# Machine-learning estimates for real and hypothetical materials

## filled skutterudite YFe4P12
ML-r2SCAN results
plasma energy: 1.5 eV

## Ba3InAl12 (space group #194)
ML-r2SCAN results
plasma energy: 3.8 eV

## Ca3La6In3Pt8 (space group Amm2)
ML-r2SCAN results
plasma energy: 2.6 eV

## CsZr6Cr3Se12 (space group #166)
ML-r2SCAN, from the Fermi surface results
average unscreened plasma frequency: 1.7 eV